Machine-learning estimates, not calculations

cubic Sr₃SnO (110)/C49 ZrSi₂ (001) interface | ML-estimated r2SCAN+rVV10 | work of separation W_sep 1.02 J/m²
3C-Ag (100)/monoclinic CuAl (101̄) interface | ML-estimated r2SCAN+rVV10 | work of separation W_sep 2.11 J/m²
Ni(001) on CaZrO3(001) (orthorhombic perovskite structure) | ML-estimated r2SCAN+rVV10 (remark: this method failed a lab check: a work of adhesion's change between two substrates) | work of separation W_sep 1.68 J/m²
Fm-3m CeO2(111) on P-3m1 Er2O2Se(0001) | ML-estimated r2SCAN+rVV10 | work of separation W_sep 2.13 J/m²